# Learned estimates of DFT results for real and hypothetical materials (not first-principles results)

monoclinic Sn3Bi2Se6 (C2/m) by ML-r²SCAN shifted to the HSE06 gap with spin–orbit coupling → direct absorption at 589 nm 62.7 per μm
orthorhombic TiKNBr3 (Imm2) by ML-r²SCAN+rVV10 shifted to the HSE06 gap → direct absorption at 589 nm 0.0 per μm
hexagonal La3NbO4Br6 (P63/m) by ML-r²SCAN shifted to the HSE06 gap → direct absorption at 589 nm 0.0 per μm
orthorhombic RbMg4Sb2As (Imma) by ML-r²SCAN+rVV10 shifted to the HSE06 gap → direct absorption at 589 nm 2.1 per μm
orthorhombic Fr(NH3)2NH2 (C2221) by ML-r²SCAN+rVV10 shifted to the HSE06 gap → direct absorption at 589 nm 0.0 per μm
monoclinic CrFeTe2O12 (P21) by ML-r²SCAN+rVV10 shifted to the HSE06 gap → direct absorption at 589 nm 0.0 per μm
orthorhombic ordered SrTe0.5Se0.5 (Pmmn) by ML-r²SCAN+rVV10 shifted to the HSE06 gap → direct absorption at 589 nm 0.0 per μm
monoclinic Cs4HfBe4ZnTe9 (C2/m) by ML-r²SCAN+rVV10 shifted to the HSE06 gap → direct absorption at 589 nm 1.2 per μm
tetragonal Li3MnAl5H17 (I4mm) by ML-r²SCAN shifted to the HSE06 gap → direct absorption at 589 nm 0.0 per μm
BaCa4S5 (C2/m) by ML-r²SCAN shifted to the HSE06 gap → direct absorption at 589 nm 0.0 per μm
monoclinic NiGeO3 (C2/c) by ML-r²SCAN shifted to the HSE06 gap → direct absorption at 589 nm 0.0 per μm
trigonal Ra2NiGd10Sn2O22 (P-3m1) by ML-r²SCAN+U shifted to the HSE06 gap → direct absorption at 589 nm 0.0 per μm
Mo2O4(V2O7) (Pnma) by ML-r²SCAN shifted to the HSE06 gap → direct absorption at 589 nm 0.0 per μm
triclinic O18H28N2Si2 (P-1) by ML-r²SCAN+rVV10 shifted to the HSE06 gap → direct absorption at 589 nm 0.0 per μm
orthorhombic AgHfF5 (Immm) by ML-r²SCAN shifted to the HSE06 gap → direct absorption at 589 nm 0.0 per μm
RbCa2AcS4 (P2/m) by ML-r²SCAN+rVV10 shifted to the HSE06 gap → direct absorption at 589 nm 0.0 per μm
tetragonal Sr3AsBrCl2 (P4/mmm) by ML-r²SCAN+rVV10 shifted to the HSE06 gap → direct absorption at 589 nm 0.6 per μm
hexagonal RaGa2O4 (P6322) by ML-r²SCAN shifted to the HSE06 gap → direct absorption at 589 nm 0.0 per μm
monoclinic Cu2Fe2TeS3 (C2) by ML-r²SCAN shifted to the HSE06 gap → direct absorption at 589 nm 36.5 per μm
MgPS2N (P21/c) by ML-r²SCAN+rVV10 shifted to the HSE06 gap → direct absorption at 589 nm 0.0 per μm
tetragonal BaLaHfO4 (I4mm) by ML-r²SCAN+U shifted to the HSE06 gap → direct absorption at 589 nm 10.8 per μm
monoclinic TlFe2Br8 (C2/m) by ML-r²SCAN+U+rVV10 shifted to the HSE06 gap → direct absorption at 589 nm 8.7 per μm
RaTi(BO3)2 (R-3m) by ML-r²SCAN shifted to the HSE06 gap → direct absorption at 589 nm 0.0 per μm
rhombohedral K3(B12H12)Br (R-3m) by ML-r²SCAN shifted to the HSE06 gap → direct absorption at 589 nm 0.0 per μm
monoclinic MnSn3Ge6F26 (P21/m) by ML-r²SCAN+U shifted to the HSE06 gap → direct absorption at 589 nm 0.0 per μm
orthorhombic Na9BiP4O16 (P21212) by ML-r²SCAN+rVV10 shifted to the HSE06 gap → direct absorption at 589 nm 0.0 per μm
monoclinic NdMgB5O10 (P21/c) by ML-r²SCAN shifted to the HSE06 gap → direct absorption at 589 nm 0.0 per μm
hexagonal CsLiPuNbGaO7 (P63/m) by ML-r²SCAN shifted to the HSE06 gap → direct absorption at 589 nm 0.0 per μm
Li8As2Se (C2/m) by ML-r²SCAN+rVV10 shifted to the HSE06 gap → direct absorption at 589 nm 0.1 per μm
triclinic Ag(PF6)2 (P-1) by ML-r²SCAN+rVV10 shifted to the HSE06 gap → direct absorption at 589 nm 0.0 per μm
clinoatacamite Cu2(OH)3Cl by ML-r²SCAN shifted to the HSE06 gap → direct absorption at 589 nm 0.0 per μm
triclinic C9Li8P4O2Se (P-1) by ML-r²SCAN+rVV10 shifted to the HSE06 gap → direct absorption at 589 nm 0.0 per μm